{"formula": "AlZn₂LiSe₄", "sg": "Pc, monoclinic", "case": "(010) face", "xc": "ML-r2SCAN", "IP [eV]": 6.17}
{"formula": "a-Si₀.₇₇Sr₀.₂₃O₁.₀₃₈N₀.₄₈₈", "xc": "an ML model of a learned potential", "volumetric mass density [g/cc]": 3.09}